Surrogate-model predictions

Crystal & System & Method & Remark & 0/-1 level below the conduction band minimum [eV] \\
\hline
monoclinic ZrO2 & In on Zr's site next to Si on Zr's site & surrogate HSE06 & shallow levels aren't counted & 4.23 \\